Output of a DFT surrogate for materials that may not exist:

ML-r2SCAN+rVV10 run on amorphous HfO2-Sc2O3-B2O3 (molar ratio 79.5:16.3:4.2) (remark: a learned potential made the glass) finished: energy of formation ΔEf = -3.7 eV/atom